Estimates for ideal, clean interfaces

Task: estimate the ML-predicted r2SCAN+rVV10 result for tetragonal NbAs(103)/cementite-type Cr₃C(011).
Answer: ideal work of separation 3.5 J/m2

Task: estimate the ML-predicted r2SCAN+rVV10 result for hexagonal MoC(10-11)/hexagonal TaB₂(10-11).
Answer: ideal work of separation 3.3 J/m2

Q: What does ML-predicted r2SCAN+rVV10 give for Pm-3m NbRh3(110) on P6/mmm NbAu2(10-10)?
A: The ideal work of separation is 5 J/m2.

Q: What does ML-predicted r2SCAN+rVV10 give for I41md TaP(101) on P63mc AlN(10-10) (remark: this method failed a lab check: work of separation)?
A: The ideal work of separation is 1.9 J/m2.

Q: What does ML-predicted r2SCAN+rVV10 give for P21/m Ir4Si5(001) on P63/mmc Ti2AlC(0001)?
A: The ideal work of separation is 4.6 J/m2.

Task: estimate the ML-predicted r2SCAN+rVV10 result for F-43m CuI(100) on I-42m Cu2HgSiTe4(001).
Answer: ideal work of separation 0.8 J/m2

Q: What does ML-predicted r2SCAN+rVV10 give for NiAl(110) on N-ended Ti3AlN(111) (antiperovskite structure) (remark: this method has passed no lab check, and failed one on pairs that react)?
A: The ideal work of separation is 2.8 J/m2.

Task: estimate the ML-predicted r2SCAN+rVV10 result for monoclinic Bi₂In₄S₉(001)/zinc-blende BeTe(110).
Answer: ideal work of separation 0.9 J/m2